YF$_{3}$(111)/ZnSe(110) was studied in ML-r2SCAN+rVV10 (remark: this method failed a lab check), where its work of separation equals 0.6 J/m2. The (1 0 0) surface plane of Mn$_{2}$O$_{8}$SnTe in Cmmm (from the bulk band edges) was studied in ML-HSE06, where its VBM depth below vacuum equals 8.0 eV. gadolinium chloride in C2/m was studied in ML-r2SCAN and r2SCAN+rVV10, where its total (electronic + ionic) dielectric constant equals 6.1. the junction between Zn$_{0.3125}$Cd$_{0.6875}$Te and CdS$_{0.375}$Te$_{0.625}$, coherently strained to (001)-oriented GaSb was studied in ML-HSE06+SOC (remark: this method failed a lab check), where its conduction band lineup (second layer measured from the first layer) equals -0.6 eV. Within ML-r2SCAN, the (10$\bar{1}$2) surface plane of AlBNi$_{3}$ in P6$_{3}$/mmc is found to have a surface energy γ of 2.1 J/m2. the HfMo$_{2}$–CdTe(110) interface was studied in ML-r2SCAN with HSE06 band edges (remark: this method failed a lab check), where its Schottky barrier Φ$_{n}$ equals 0.0 eV. Cu$_{3}$O$_{4}$Ta in P$\bar{6}$2m was studied in ML-r2SCANh, where its ε$_{∞}$ equals 5.5. Within ML-r2SCAN with HSE06's shift, amorphous In$_{2}$O$_{3}$-ZnO-WO$_{3}$ (molar ratio 46:35:19) (remark: a learned potential made the glass; this method failed a lab check) is found to have an estimated optical band gap (Tauc) of 2.9 eV. Ag$_{2}$Al$_{4}$Ga in P$\bar{3}$m1 was studied in ML-r2SCAN, where its shear modulus of elasticity equals 30 GPa. The (0 0 1) surface plane of GaNiRuTi$_{63}$ in I$\bar{4}$2m was studied in ML-RPBE, where its RPBE ΔE$_{ads}$(*H) equals -0.9 eV. The (110) surface of Cr3W2O15 in I-4 (from the bulk band edges) was studied in ML-r2SCAN, where its VBM depth below vacuum equals 9.0 eV. Bi$_{2}$Pb$_{5}$Se$_{6}$Te$_{2}$ in P$\bar{3}$m1 was studied in ML-r2SCAN+rVV10, where its estimated energy band gap equals 0.6 eV. the junction between In$_{0.5}$Al$_{0.5}$As$_{0.6875}$Sb$_{0.3125}$ and In$_{0.625}$Al$_{0.375}$As$_{0.75}$Sb$_{0.25}$, coherently strained to (001)-oriented GaSb was studied in ML-HSE06+SOC (remark: this method failed a lab check), where its conduction band lineup (second layer measured from the first layer) equals -0.2 eV. Within ML-r2SCAN+rVV10 with HSE06 band edges, monolayer WSSe (S side down) on In(101) (remark: this method failed a lab check) is found to have a Schottky barrier Φ$_{n}$ of 0.2 eV. SiO$_{2}$(101) (I$\bar{4}$2d)/monoclinic BiVO$_{4}$(11$\bar{1}$) was studied in ML-r2SCAN+rVV10 (remark: this method failed a lab check), where its work of separation equals 1.8 J/m2. Within ML-r2SCAN+rVV10, double-layer Ni$_{2}$SbSe$_{2}$ (remark: this method failed a lab check) is found to have a work of separation of 0.49 J/m2. Within ML-r2SCAN+rVV10 with HSE06 band edges, Li replacing Sr in In$_{2}$P$_{4}$Sr$_{3}$ in Pnnm (remark: further charges may be stable) is found to have a charge-state transition level (0/−1) referenced to the VBM of 0.0 eV. The (1 0 0) surface plane of CuC$_{4}$B$_{2}$H$_{4}$Cl$_{2}$ in C2/m (from the bulk band edges) was studied in ML-r2SCAN+rVV10, where its VBM depth below vacuum equals 5.1 eV. Within ML-r2SCAN, MgO$_{6}$SnTe in P321 (300 K) is found to have a phonon thermal conductivity of the isotopically pure crystal of 9 W/m-K. Within ML-r2SCAN, the (1 0 2) surface plane of Hf$_{4}$Se in I$\bar{4}$2d is found to have a r2SCAN-calculated adsorption energy E$_{ads}$ for OH of -2.7 eV. Within an ML model of a dielectric-dependent hybrid+SOC, the junction between La$_{0.5}$Bi$_{0.5}$Al$_{0.5}$Lu$_{0.5}$O$_{3}$ and LaIn$_{0.5}$Lu$_{0.5}$O$_{3}$, coherently strained to (001)-oriented NdScO$_{3}$ (remark: this method failed a lab check) is found to have a valence band lineup (first layer measured from the second layer) of 0.3 eV. Within ML-r2SCAN, Fe$_{3}$Ge$_{3}$Mg$_{2}$O$_{24}$Ti$_{2}$W$_{6}$ in P2$_{1}$ is found to have a formation enthalpy of -2.1 eV atom⁻¹. amorphous LaO$_{0.78}$N$_{0.48}$ was studied in ML-r2SCAN with HSE06's shift (remark: a learned potential made the glass; this method failed a lab check), where its estimated optical band gap (Tauc) equals 2.7 eV. CaMg$_{2}$N$_{2}$(0001)/MoSe$_{2}$(0001) was studied in ML-r2SCAN+rVV10 (remark: this method failed a lab check), where its work of separation equals 0.6 J/m2. Within ML-r2SCAN, an isolated Al solute atom in chromium in Im$\bar{3}$m is found to have a ΔH$_{sol}$ (elemental solute reference) of -0.4 eV. Within ML-r2SCAN+rVV10, a film of La(111) on berlinite-structured GaPO$_{4}$(01$\bar{1}$2) (remark: this method failed a lab check) is found to have a work of separation of 2.5 J/m2. Within ML-r2SCAN, BC2P in I-42d is found to have a formation enthalpy of -0.1 eV atom⁻¹. Within ML-r2SCAN+rVV10, ML GeS contacted by V(110) is found to have an unrelaxed interfacial cleavage energy of 5.2 J/m2. Within ML-r2SCAN+rVV10, CuSe$_{4}$TaTl$_{2}$ in P2/c is found to have a bulk elastic modulus of 26 GPa. Within ML-HSE06, Rb24Y7WSb16O48 in Cm is found to have an estimated energy band gap of 1.5 eV. Within ML-DD-RSH-CAM with spin-orbit coupling, RbP3O8 in Pc is found to have an estimated energy band gap of 10.3 eV. LaPt2 on diamond(110) was studied in ML-r2SCAN, where its specific interface energy γ$_{i}$ equals 4.5 J/m2.